These calculated values have been blurred a little, so none is exact

{"formula": "4H-SiC", "sg": "P6_3mc, #186", "case": "defect pair of a C self-interstitial and Ga substituting for Si", "xc": "approximate hybrid DFT (HSE06)", "binding energy (positive if they attract) (Ga_Si(-1) + C_i(+1) → Ga_Si–C_i(0)) [eV]": 1.03}
{"formula": "monoclinic ZrO2", "case": "defect pair of C substituting for O and C substituting for O", "xc": "approximate hybrid DFT (HSE06)", "remark": "C_O–C_O(+6) may not be converged; a level of C_O–C_O may be missing", "binding energy (positive if they attract) (C_O(+3) + C_O(+3) → C_O–C_O(+6)) [eV]": 2.48}
{"formula": "rock salt MgO", "case": "defect pair of a vacant Mg site and Ti substituting for Mg", "xc": "approximate hybrid DFT (HSE06)", "binding energy (positive if they attract) (Ti_Mg(+2) + v_Mg(-1) → Ti_Mg–v_Mg(+1)) [eV]": 1.27}
{"formula": "bixbyite Y2O3", "case": "defect pair of a vacant O site and a vacant O site", "xc": "approximate hybrid DFT (HSE06)", "binding energy (positive if they attract) (v_O(+2) + v_O(+2) → v_O–v_O(+4)) [eV]": -1.72}
{"formula": "wurtzite ZnO", "case": "defect pair of a vacant Zn site and a vacant O site", "xc": "approximate hybrid DFT (HSE06)", "binding energy (positive if they attract) (between neutral defects) [eV]": 3.97}
{"formula": "tetragonal GeO2", "case": "defect pair of a vacant O site and F substituting for O", "xc": "approximate hybrid DFT (HSE06)", "binding energy (positive if they attract) (F_O(+1) + v_O(0) → F_O–v_O(+1)) [eV]": -0.02}
{"formula": "wurtzite GaN", "sg": "P6_3mc, #186", "case": "defect pair of a Ga self-interstitial and P substituting for N", "xc": "approximate hybrid DFT (HSE06)", "binding energy (positive if they attract) (P_N(0) + Ga_i(+1) → P_N–Ga_i(+1)) [eV]": 1.06}
{"formula": "CuAu-I ordered In0.5Ga0.5As", "case": "defect pair of C substituting for As and Be substituting for Ga, ordered mixed crystal", "xc": "approximate hybrid DFT (HSE06)", "binding energy (positive if they attract) (Fermi level at the conduction band's bottom) [eV]": -0.44}
{"formula": "bixbyite In2O3", "sg": "Ia-3", "case": "Mo on In's site next to Zr on In's site", "xc": "approximate hybrid DFT (HSE06)", "binding energy (positive if they attract) (Mo_In(+2) + Zr_In(+1) → Mo_In–Zr_In(+3)) [eV]": -0.59}
{"formula": "β-Ga2O3", "sg": "C2/m", "case": "Li on Ga's site next to N on O's site", "xc": "approximate hybrid DFT (HSE06)", "binding energy (positive if they attract) (Li_Ga(-2) + N_O(-1) → Li_Ga–N_O(-3)) [eV]": -1.56}
{"formula": "α-Al2O3", "case": "defect pair of a vacant Al site and Hf substituting for Al", "xc": "approximate hybrid DFT (HSE06)", "remark": "v_Al can rearrange into a lower defect", "binding energy (positive if they attract) (between neutral defects) [eV]": 7.09}
{"formula": "low quartz (SiO2)", "case": "defect pair of an interstitial K atom and Mg substituting for Si", "xc": "approximate hybrid DFT (HSE06)", "remark": "the host may rearrange around Mg_Si(0)", "binding energy (positive if they attract) (between neutral defects) [eV]": 7.13}
{"formula": "hafnium oxide HfO2", "sg": "Pca2_1, #29", "case": "defect pair of C substituting for O and C substituting for O", "xc": "approximate hybrid DFT (HSE06)", "remark": "the host may rearrange around C_O–C_O(+6); C_O–C_O(+6) may not be converged; a level of C_O–C_O may be missing", "binding energy (positive if they attract) (C_O(+3) + C_O(+3) → C_O–C_O(+6)) [eV]": 1.69}
{"formula": "rhombohedral LaAlO3", "case": "defect pair of a vacant O site and N substituting for O", "xc": "approximate hybrid DFT (HSE06)", "binding energy (positive if they attract) (between neutral defects) [eV]": 1.88}
{"formula": "β-Si3N4", "case": "defect pair of a vacant N site and C substituting for N", "xc": "approximate hybrid DFT (HSE06)", "binding energy (positive if they attract) (C_N(+1) + v_N(+1) → C_N–v_N(+2)) [eV]": 0.4}
{"formula": "cubic diamond (C)", "case": "defect pair of O on a lattice site and N on a lattice site", "xc": "approximate hybrid DFT (HSE06)", "binding energy (positive if they attract) (N_C(+1) + O_C(0) → N_C–O_C(+1)) [eV]": 3.22}